Estimates from a network trained on simulations for materials that may not exist (not simulated directly).

With ML-r²SCAN+rVV10 with HSE06 band edges, we obtain for ML PtS2 on a Zn (10-10) electrode (remark: this method failed a lab check) an n-type SBH of 0.78 eV.
Calculations on ML PtS2 on a Cu (111) electrode with ML-r²SCAN+rVV10 with HSE06 band edges (remark: this method failed a lab check) yield an n-type SBH of 1.02 eV.
With ML-r²SCAN+rVV10 with HSE06 band edges, we obtain for monolayer MoS2 on PdBi2 (remark: this method failed a lab check) an n-type SBH of 0.24 eV.
Calculations on ML Sb2Te3 on a Ti2CCl2 electrode with ML-r²SCAN+rVV10 with HSE06 band edges (remark: this method failed a lab check) yield an n-type SBH of 0.23 eV.
Calculations on ML Bi2Se3 on a ZrTe2 electrode with ML-r²SCAN+rVV10 with HSE06 band edges (remark: this method failed a lab check) yield an n-type SBH of -0.36 eV.
With ML-r²SCAN+rVV10 with HSE06 band edges, we obtain for monolayer Bi2Te3 on Mo(111) (remark: this method failed a lab check) an n-type SBH of -0.73 eV.
Calculations on ML PbI2 on a Pb (111) electrode with ML-r²SCAN+rVV10 with HSE06 band edges (remark: this method failed a lab check) yield an n-type SBH of -0.30 eV.
With ML-r²SCAN+rVV10 with HSE06 band edges, we obtain for monolayer MoTe2 on Ag(111) (remark: this method failed a lab check) an n-type SBH of 0.42 eV.